Estimates only: a machine-learned model predicted what each named method would give, and no value below is a calculation or measurement. Some random noise has been added.

For the amorphous HfO2/Ge(001) heterointerface hosting the C interstitial (remark: an idealized interface; a learned potential made the glass), ML-estimated r2SCAN gives the interfacial dopant segregation energy as -1.1 eV.
Checked the ML-estimated r2SCAN best-site segregation energy for an interface between Co and Si(001) containing Sn substituting for Si (remark: an idealized interface) and got about -1.8 eV.
At the ML-estimated r2SCAN level, the bulk-to-interface transfer energy (dopant energy at the best interface site minus that in the semiconductor) for Y2In on Si(111) with an extra Cu atom between lattice sites at the interface (remark: an idealized interface) is -2.06 eV.
Next is substitutional Zn on the Si site at the boundary between SiGe(001) and a film of amorphous Ti0.8B0.2O1.63N0.18 (remark: an idealized interface; a learned potential made the glass), where ML-estimated r2SCAN puts the minimum segregation energy (interface minus semiconductor interior, at the most favourable site) at about -0.06 eV.
